Estimates for ideal, clean interfaces

Task: estimate the ML-estimated r2SCAN+rVV10 result for a cubic YZn (100)/monoclinic ZnAs2 (100) junction (remark: this method failed a lab check: work of separation).
Answer: W_sep 2.3 J/m²

Q: What does ML-estimated r2SCAN+rVV10 give for a monoclinic HgCdO2 (100)/tetragonal CdZnTe2 (100) [zincblende (110)] junction?
A: The W_sep is 0.8 J/m².

Q: What does ML-estimated r2SCAN+rVV10 give for the HfN (110) (rock salt type)/Pt3Sn (111) interface (remark: this method has passed no lab check, and failed one on pairs that react)?
A: The W_sep is 3.9 J/m².

Task: estimate the ML-estimated r2SCAN+rVV10 result for a tetragonal TaO2 (100)/orthorhombic Ni2Ge (101) junction.
Answer: W_sep 1.3 J/m²

Task: estimate the ML-estimated r2SCAN+rVV10 result for Fm-3m CoSi2(111) on F-43m GaN(110) (remark: this method failed a lab check: work of separation).
Answer: W_sep 2.6 J/m²

Task: estimate the ML-estimated r2SCAN+rVV10 result for a cubic BaSnO3 (100)/tetragonal Cu2ZnSnSe4 (100) junction.
Answer: W_sep 0.4 J/m²

Task: estimate the ML-estimated r2SCAN+rVV10 result for a fcc Ag (111)/δ-ZnCl2 (010) junction (remark: this method failed a lab check: work of separation).
Answer: W_sep 0.6 J/m²

Q: What does ML-estimated r2SCAN+rVV10 give for a tetragonal Sr2ZnN2 (001)/tetragonal Cu2ZnSnSe4 (100) junction?
A: The W_sep is 1.1 J/m².

Q: What does ML-estimated r2SCAN+rVV10 give for a cubic LaPt2 (111)/wurtzite-derived Zn2PN3 (100) junction (remark: this method failed a lab check: work of separation)?
A: The W_sep is 1.8 J/m².

Q: What does ML-estimated r2SCAN+rVV10 give for the AlN (11−20) (wurtzite type)/Rh (001) interface (remark: this method failed its lab check)?
A: The W_sep is 2.7 J/m².

Task: estimate the ML-estimated r2SCAN+rVV10 result for Pm-3m YbIn(100) on R-3m CaCN2(01-12) (remark: this method failed a lab check: work of separation).
Answer: W_sep 0.9 J/m²

Q: What does ML-estimated r2SCAN+rVV10 give for P63/mmc Ti(10-11) on Pnnm FeAs2(010) (remark: this method failed a lab check: work of separation)?
A: The W_sep is 4.2 J/m².

Task: estimate the ML-estimated r2SCAN+rVV10 result for a hexagonal La (0001)/tetragonal Ta3B2 (110) junction.
Answer: W_sep 3.3 J/m²

Q: What does ML-estimated r2SCAN+rVV10 give for a NiAs-type RhTe (10-10)/sulvanite-type Cu3TaTe4 (110) junction (remark: this method failed a lab check: work of separation)?
A: The W_sep is 0.7 J/m².

Q: What does ML-estimated r2SCAN+rVV10 give for a tetragonal CaMoO4 (001)/tetragonal HfO2 (100) junction?
A: The W_sep is 0.9 J/m².

Task: estimate the ML-estimated r2SCAN+rVV10 result for Nb(110) on La-ended La2SiO5(010) (X1 oxyorthosilicate structure) (remark: this method failed a lab check: a work of adhesion's change between two substrates).
Answer: W_sep 1.5 J/m²